ML-DFT (r2SCAN) predicts that the (110) surface of Be2SnSiAs4 (I-4) has an ionization energy of 5.28 eV.
ML-DFT (r2SCAN) predicts that the (111) facet of Ta₂Ti₂LaLi₃S₁₂ (#201) has an ionization energy of 5.80 eV.